ML-r²SCAN+rVV10 gives melt-quenched amorphous 47SiO2-37CaO-16MgO (mol%) (remark: a learned potential made the glass) an E_form of -3.2 eV per atom.

ML-r²SCAN+rVV10 predicts that amorphous Al62B38 oxide (remark: a learned potential made the glass) has an E_form of -2.9 eV per atom.

ML-r²SCAN+rVV10 gives melt-quenched amorphous Mg8Te46S46 (remark: a learned potential made the glass) an E_form of -0.1 eV per atom.

ML-r²SCAN+rVV10 predicts that melt-quenched amorphous 65.8SiO2-24.2Al2O3-10.1B2O3 (mol%) (remark: a learned potential made the glass) has an E_form of -3.0 eV per atom.

ML-r²SCAN+rVV10 predicts that melt-quenched amorphous 75.8ZrO2-13Ga2O3-11.2P2O5 (mol%) (remark: a learned potential made the glass) has an E_form of -3.1 eV per atom.

ML-DFT-r2SCAN predicts that a-Fe81Co12Zr7 (remark: a learned potential made the glass) has an E_form of 0.1 eV per atom.

ML-DFT-r2SCAN gives a-Fe69P24Ba7 (remark: a learned potential made the glass) an E_form of -0.2 eV per atom.

ML-r²SCAN+rVV10 predicts that melt-quenched amorphous Sb35Ge28Zn37 (remark: a learned potential made the glass) has an E_form of 0.1 eV per atom.

ML-r²SCAN+rVV10 gives melt-quenched amorphous Si14C25H61 (1.864 g/cm3) (remark: a learned potential made the glass) an E_form of -0.1 eV per atom.

ML-r²SCAN+rVV10 gives melt-quenched amorphous 73.4HfO2-10.8Ta2O5-9.5Nb2O5-6.3K2O (mol%) (remark: a learned potential made the glass) an E_form of -3.4 eV per atom.

ML-r²SCAN+rVV10 gives amorphous Ge67Ta25Cu5Te3 oxide (remark: a learned potential made the glass) an E_form of -2.1 eV per atom.

ML-r²SCAN+rVV10 predicts that amorphous Zn69Ge24Sb7 oxide (remark: a learned potential made the glass) has an E_form of -1.6 eV per atom.

ML-r²SCAN+rVV10 gives melt-quenched amorphous Te24Sb21Se55 (remark: a learned potential made the glass) an E_form of 0.0 eV per atom.

ML-r²SCAN+rVV10 predicts that melt-quenched amorphous Si0.52Al0.48O1.415N0.23 (remark: a learned potential made the glass) has an E_form of -2.8 eV per atom.

ML-r²SCAN+rVV10 gives melt-quenched amorphous 62.3TeO2-19.8La2O3-18SiO2 (mol%) (remark: a learned potential made the glass) an E_form of -2.2 eV per atom.

ML-r²SCAN+rVV10 gives melt-quenched amorphous Si0.7Te0.3O0.24N1.173 (remark: a learned potential made the glass) an E_form of -1.0 eV per atom.